## SrB4O4 in I4/mcm
ML-r2SCAN + spin-orbit coupling results
SOC-induced spin-splitting parameter α (conduction band): 0.0000 eV Å

## rhombohedral RbInSe2 (rubidium indium selenide) in R-3m
ML-r2SCAN + spin-orbit coupling results
SOC-induced spin-splitting parameter α (conduction band): 0.0000 eV Å

## orthorhombic HfScGaGeO7 in Pna21
ML-r2SCAN + spin-orbit coupling results
SOC-induced spin-splitting parameter α (conduction band): 0.0650 eV Å

## triclinic C10H16F4N6Ag in P-1
ML-r2SCAN + spin-orbit coupling results
SOC-induced spin-splitting parameter α (conduction band): 0.0000 eV Å

## La4Ga2O9 cuspidine
ML-r2SCAN + spin-orbit coupling results
SOC-induced spin-splitting parameter α (conduction band): 0.0000 eV Å

## monoclinic Bi2GaTiVO9 in Cm
ML-r2SCAN + spin-orbit coupling results
SOC-induced spin-splitting parameter α (conduction band): 0.2501 eV Å

## rhombohedral SbAsOS2 in R3m
ML-r2SCAN + spin-orbit coupling results
SOC-induced spin-splitting parameter α (conduction band): 0.3579 eV Å

## ZrI2Cl2 in P2/c
ML-r2SCAN + spin-orbit coupling results
SOC-induced spin-splitting parameter α (conduction band): 0.0000 eV Å

## cubic Rb2KGaF6 in Fm-3m
ML-r2SCAN + spin-orbit coupling results
SOC-induced spin-splitting parameter α (conduction band): 0.0000 eV Å

## orthorhombic SrInVO5 in Ima2
ML-r2SCAN + spin-orbit coupling results
SOC-induced spin-splitting parameter α (conduction band): 0.0662 eV Å

## tetragonal C12H20N2O in I41/amd
ML-r2SCAN + spin-orbit coupling results
SOC-induced spin-splitting parameter α (conduction band): 0.0000 eV Å

## KBC4O8 in P1
ML-r2SCAN + spin-orbit coupling results
SOC-induced spin-splitting parameter α (conduction band): 0.0369 eV Å

## (NH4)2C6F8N6 in C2/m
ML-r2SCAN + spin-orbit coupling results
SOC-induced spin-splitting parameter α (conduction band): 0.0000 eV Å

## triclinic AgH30C30N3Cl2O3 in P-1
ML-r2SCAN + spin-orbit coupling results
SOC-induced spin-splitting parameter α (conduction band): 0.0000 eV Å

## triclinic I11H16Cl2SnN4 in P-1
ML-r2SCAN + spin-orbit coupling results
SOC-induced spin-splitting parameter α (conduction band): 0.0000 eV Å

## cubic AsF3 (trifluoroarsine) in Pm-3m
ML-r2SCAN + spin-orbit coupling results
SOC-induced spin-splitting parameter α (conduction band): 0.0000 eV Å

## cubic Rb2KAlCl6 in Fm-3m
ML-r2SCAN + spin-orbit coupling results
SOC-induced spin-splitting parameter α (conduction band): 0.0000 eV Å

## triclinic N12H18O2 in P-1
ML-r2SCAN + spin-orbit coupling results
SOC-induced spin-splitting parameter α (conduction band): 0.0000 eV Å

## tetragonal Rb2KZnCl5 in I4/mcm
ML-r2SCAN + spin-orbit coupling results
SOC-induced spin-splitting parameter α (conduction band): 0.0000 eV Å

## monoclinic NaTiSbO5 in C2/c
ML-r2SCAN + spin-orbit coupling results
SOC-induced spin-splitting parameter α (conduction band): 0.0000 eV Å

## rhombohedral CdSiBr3Cl3 in R-3
ML-r2SCAN + spin-orbit coupling results
SOC-induced spin-splitting parameter α (conduction band): 0.0000 eV Å

## orthorhombic RbMgAsS2 in Cmme
ML-r2SCAN + spin-orbit coupling results
SOC-induced spin-splitting parameter α (conduction band): 0.0000 eV Å

## trigonal Sr4V2InRhO12 in P3m1
ML-r2SCAN + spin-orbit coupling results
SOC-induced spin-splitting parameter α (conduction band): 0.0715 eV Å

## rhombohedral NaAgMn2Br6 in R3
ML-r2SCAN + spin-orbit coupling results
SOC-induced spin-splitting parameter α (conduction band): 0.0612 eV Å